A fitted model's guesses

ML-HSE06+SOC gives the In₀.₄₃₇₅Ga₀.₅₆₂₅As₀.₃₁₂₅P₀.₆₈₇₅/GaAs₀.₈₇₅Sb₀.₁₂₅ heterojunction on MgS(001) (remark: this method failed a lab check) a VBO (In₀.₄₃₇₅Ga₀.₅₆₂₅As₀.₃₁₂₅P₀.₆₈₇₅ − GaAs₀.₈₇₅Sb₀.₁₂₅) of -0.46 eV.
ML-HSE06+SOC predicts that the In₀.₃₇₅Al₀.₆₂₅As/In₀.₆₂₅Al₀.₃₇₅As heterojunction on In₀.₇₅Al₀.₂₅As₀.₁₈₇₅P₀.₈₁₂₅(001) (remark: this method failed a lab check) has a VBO (In₀.₃₇₅Al₀.₆₂₅As − In₀.₆₂₅Al₀.₃₇₅As) of -0.20 eV.
ML-HSE06+SOC predicts that the Zn₀.₅₆₂₅Mg₀.₄₃₇₅Se₀.₀₆₂₅Te₀.₉₃₇₅/Zn₀.₃₁₂₅Mg₀.₆₈₇₅Se₀.₃₁₂₅Te₀.₆₈₇₅ heterojunction on GaSb(001) (remark: this method failed a lab check) has a VBO (Zn₀.₅₆₂₅Mg₀.₄₃₇₅Se₀.₀₆₂₅Te₀.₉₃₇₅ − Zn₀.₃₁₂₅Mg₀.₆₈₇₅Se₀.₃₁₂₅Te₀.₆₈₇₅) of 0.32 eV.
ML-HSE06+SOC predicts that the GaAs/In₀.₃₁₂₅Al₀.₆₈₇₅As heterojunction on In₀.₅₆₂₅Al₀.₄₃₇₅As(001) (remark: this method failed a lab check) has a VBO (GaAs − In₀.₃₁₂₅Al₀.₆₈₇₅As) of 0.48 eV.
ML-HSE06+SOC predicts that the GaAs₀.₅₆₂₅Sb₀.₄₃₇₅/MgS₀.₈₁₂₅Se₀.₁₈₇₅ heterojunction on GaAs(110) (remark: this method failed a lab check) has a VBO (GaAs₀.₅₆₂₅Sb₀.₄₃₇₅ − MgS₀.₈₁₂₅Se₀.₁₈₇₅) of 2.54 eV.
ML-HSE06+SOC gives the MgS₀.₁₂₅Te₀.₈₇₅/Hg₀.₆₈₇₅Mg₀.₃₁₂₅Te heterojunction on CdTe(001) (remark: this method failed a lab check) a VBO (MgS₀.₁₂₅Te₀.₈₇₅ − Hg₀.₆₈₇₅Mg₀.₃₁₂₅Te) of -0.75 eV.
ML-HSE06+SOC gives the In₀.₂₅Ga₀.₇₅Sb/In₀.₁₈₇₅Al₀.₈₁₂₅Sb heterojunction on In₀.₁₂₅Al₀.₈₇₅Sb(001) (remark: this method failed a lab check) a VBO (In₀.₂₅Ga₀.₇₅Sb − In₀.₁₈₇₅Al₀.₈₁₂₅Sb) of 0.38 eV.
ML-HSE06+SOC gives In0.25Ga0.75As/In0.125Ga0.875P on AlP(001) (remark: this method failed a lab check) a VBO (In₀.₂₅Ga₀.₇₅As − In₀.₁₂₅Ga₀.₈₇₅P) of 0.76 eV.
ML-HSE06+SOC gives the CdS/Si₀.₉₃₇₅Ge₀.₀₆₂₅ heterojunction on GaAs(001) (remark: this method failed a lab check) a VBO (CdS − Si₀.₉₃₇₅Ge₀.₀₆₂₅) of -1.27 eV.
ML-HSE06+SOC predicts that the In₀.₅₆₂₅Al₀.₀₆₂₅Ga₀.₃₇₅As/Hg₀.₀₆₂₅Cd₀.₈₁₂₅Mg₀.₁₂₅S₀.₈₁₂₅Se₀.₁₈₇₅ heterojunction on GaSb(110) (remark: this method failed a lab check) has a VBO (In₀.₅₆₂₅Al₀.₀₆₂₅Ga₀.₃₇₅As − Hg₀.₀₆₂₅Cd₀.₈₁₂₅Mg₀.₁₂₅S₀.₈₁₂₅Se₀.₁₈₇₅) of 1.20 eV.
ML-HSE06+SOC predicts that the Ge/Si₀.₂₈₁₂₅Ge₀.₇₁₈₇₅ heterojunction on Si₀.₈₇₅Ge₀.₁₂₅(110) (remark: this method failed a lab check) has a VBO (Ge − Si₀.₂₈₁₂₅Ge₀.₇₁₈₇₅) of 0.32 eV.
ML-HSE06+SOC gives In0.625Al0.1875Ga0.1875As/Al0.875Ga0.125As0.4375Sb0.5625 on InP(001) (remark: this method failed a lab check) a VBO (In₀.₆₂₅Al₀.₁₈₇₅Ga₀.₁₈₇₅As − Al₀.₈₇₅Ga₀.₁₂₅As₀.₄₃₇₅Sb₀.₅₆₂₅) of -0.18 eV.